Estimates for ideal, clean interfaces

P4/mmm FePt(100) on I-42m Cu2CdSnTe4(001) was studied in ML-estimated r2SCAN+rVV10 (remark: this method failed a lab check: work of separation), where its work per unit area to separate the interface into two free surfaces equals 2.28 J m⁻².

a Fd-3m Bi2Ir2O7(100)/I4_1/amd WB(001) junction was studied in ML-estimated r2SCAN+rVV10, where its work per unit area to separate the interface into two free surfaces equals 2.35 J m⁻².

a Cmcm HfSi2(021)/Pnma PdSi(011) junction was studied in ML-estimated r2SCAN+rVV10, where its work per unit area to separate the interface into two free surfaces equals 2.09 J m⁻².

an I4/mcm Zr2Si(211)/Pnma Co2Si(101) junction was studied in ML-estimated r2SCAN+rVV10, where its work per unit area to separate the interface into two free surfaces equals 4.56 J m⁻².

a P4_2/mnm TaO2(100)/P6_3/mmc V2AlC(0001) junction was studied in ML-estimated r2SCAN+rVV10, where its work per unit area to separate the interface into two free surfaces equals 3.65 J m⁻².

Within ML-estimated r2SCAN+rVV10, I4/mmm Pt2Si(101) on P21212 Pd7Se4(010) is found to have a work per unit area to separate the interface into two free surfaces of 2.32 J m⁻².

an I4/m Ti5Se4(100)/P6_3/mmc PtSn(10-11) junction was studied in ML-estimated r2SCAN+rVV10, where its work per unit area to separate the interface into two free surfaces equals 1.31 J m⁻².

Within ML-estimated r2SCAN+rVV10, a R-3c Ti2O3(0001)/Fm-3m Ni(110) junction is found to have a work per unit area to separate the interface into two free surfaces of 2.5 J m⁻².

a Fm-3m Pt(111)/I-43m Li3NbO4(110) junction was studied in ML-estimated r2SCAN+rVV10 (remark: this method failed a lab check: work of separation), where its work per unit area to separate the interface into two free surfaces equals 0.98 J m⁻².

a P6_3mc MoN(10-10)/P-6m2 WN(10-10) junction was studied in ML-estimated r2SCAN+rVV10, where its work per unit area to separate the interface into two free surfaces equals 3.09 J m⁻².

a Fm-3m TbTe(100)/Fm-3m Ag(111) junction was studied in ML-estimated r2SCAN+rVV10, where its work per unit area to separate the interface into two free surfaces equals 1.19 J m⁻².

Pm-3m ZrIr3(100) on Pm-3m CoGa(110) was studied in ML-estimated r2SCAN+rVV10, where its work per unit area to separate the interface into two free surfaces equals 4.44 J m⁻².

a P6_3/mmc Ho(10-10)/Fm-3m RbF(100) junction was studied in ML-estimated r2SCAN+rVV10 (remark: this method failed a lab check: work of separation), where its work per unit area to separate the interface into two free surfaces equals 0.63 J m⁻².

Within ML-estimated r2SCAN+rVV10, a R-3m HgIn(01-12)/P6/mmm BaAg5(11-21) junction is found to have a work per unit area to separate the interface into two free surfaces of 1.51 J m⁻².

Within ML-estimated r2SCAN+rVV10, a Pm-3m TiRu(100)/R3m NiS(11-20) junction is found to have a work per unit area to separate the interface into two free surfaces of 4.06 J m⁻².

Within ML-estimated r2SCAN+rVV10, an I4_1md NbAs(103)/P2_1/m HfS3(001) junction (remark: this method failed a lab check: work of separation) is found to have a work per unit area to separate the interface into two free surfaces of 0.67 J m⁻².

an I4_1/amd YSi2(103)/Fm-3m BaO(100) junction was studied in ML-estimated r2SCAN+rVV10 (remark: this method failed a lab check: work of separation), where its work per unit area to separate the interface into two free surfaces equals 0.87 J m⁻².

Fm-3m TbAs(100) on Pm-3m LuPd(100) was studied in ML-estimated r2SCAN+rVV10, where its work per unit area to separate the interface into two free surfaces equals 2.05 J m⁻².

Within ML-estimated r2SCAN+rVV10, an I4/mcm W2B(101)/Fd-3m YIr2(110) junction is found to have a work per unit area to separate the interface into two free surfaces of 6.12 J m⁻².

Within ML-estimated r2SCAN+rVV10, a P-3m1 TiTe2(0001)/Fm-3m BaO(100) junction (remark: this method failed a lab check: work of separation) is found to have a work per unit area to separate the interface into two free surfaces of 0.42 J m⁻².

Within ML-estimated r2SCAN+rVV10, a P3_121 GeO2(10-10)/Cmc2_1 Ge2ON2(100) junction is found to have a work per unit area to separate the interface into two free surfaces of 4.04 J m⁻².

Within ML-estimated r2SCAN+rVV10, a Pm-3n Nb3Au(100)/Im-3m K(110) junction is found to have a work per unit area to separate the interface into two free surfaces of 1.16 J m⁻².

Rh(111) on PdSi(011) (MnP structure) was studied in ML-estimated r2SCAN+rVV10 (remark: this method has passed no lab check, and failed one on pairs that react), where its reversible work per unit area to separate the interface into two free surfaces equals 3.92 J m⁻².

a Pmmn Cu3Al(021)/P6_3/mmc ZrNi3(10-10) junction was studied in ML-estimated r2SCAN+rVV10, where its work per unit area to separate the interface into two free surfaces equals 4.18 J m⁻².

Within ML-estimated r2SCAN+rVV10, a Fm-3m NbN(100)/P4_2/mnm GeO2(101) junction (remark: this method failed a lab check: work of separation) is found to have a work per unit area to separate the interface into two free surfaces of 2.48 J m⁻².

a Fd-3m LaPt2(100)/I4mm BaSrTi2O6(110) [perovskite (100)] junction was studied in ML-estimated r2SCAN+rVV10 (remark: this method failed a lab check: work of separation), where its work per unit area to separate the interface into two free surfaces equals 2.94 J m⁻².

Within ML-estimated r2SCAN+rVV10, a P-6m2 MoP(10-10)/R-3m RbHoSe2(11-20) junction (remark: this method failed a lab check: work of separation) is found to have a work per unit area to separate the interface into two free surfaces of 0.78 J m⁻².

Within ML-estimated r2SCAN+rVV10, an Im-3m W(100)/P-3m1 TiTe2(0001) junction is found to have a work per unit area to separate the interface into two free surfaces of 2.23 J m⁻².

Within ML-estimated r2SCAN+rVV10, a Pm-3m SrTl(110)/P6_3/mmc Ru(0001) junction is found to have a work per unit area to separate the interface into two free surfaces of 2.55 J m⁻².

a P6_322 Ni3N(11-21)/I4/mmm Mn2Au(110) junction was studied in ML-estimated r2SCAN+rVV10, where its work per unit area to separate the interface into two free surfaces equals 3.31 J m⁻².

Pnma CaTiO3(100) on Pmn21 Te2SO7(010) was studied in ML-estimated r2SCAN+rVV10, where its work per unit area to separate the interface into two free surfaces equals 0.24 J m⁻².

a Fd-3m ScNi2(100)/Pnnm CaBr2(010) junction was studied in ML-estimated r2SCAN+rVV10 (remark: this method failed a lab check: work of separation), where its work per unit area to separate the interface into two free surfaces equals 0.66 J m⁻².